Predictions of a model fitted to DFT for real and hypothetical materials (not first-principles results)

At the ML-r2SCAN level, triclinic KSnRuF6 [P1, no. 1] shows a K0 of 24 GPa. At the ML-r2SCAN level, cubic Fe3Bi [Pm-3m, no. 221] shows a K0 of 111 GPa.